{"formula": "Co(0001)–SnO2(100) interface", "xc": "ML-r2SCAN+rVV10 with HSE06 band edges", "n-SBH [eV]": -0.2}
{"formula": "CuZn(110) on MgCO3(10−14) (calcite structure)", "xc": "ML-r2SCAN+rVV10 with HSE06 band edges", "n-SBH [eV]": 2.9}